Rough figures, taken from calculations and perturbed at random

| compound | symmetry | case | functional | remark | result |
|---|---|---|---|---|---|
| HfZrO4 | Pc | (Y(Zr)–Sr(Hf)) defect complex, alloy in an ordered configuration | approximate HSE06 | the host may rearrange around Sr_Hf–Y_Zr(0) | binding energy (positive if they attract) (between neutral defects) 0.47 eV |
| monoclinic HfO2 | P21/c | Ba on Hf's site next to N on O's site | approximate HSE06 | Ba_Hf–N_O(+4) may not be converged; the host may rearrange around Ba_Hf–N_O(+4); the host may rearrange around Ba_Hf(+1); a lower state of Ba_Hf(+1) may be missing; the host may rearrange around N_O(+6); N_O(+6) may not be converged | binding energy (positive if they attract) (Fermi level at the host's own trapped hole's level) 0.78 eV |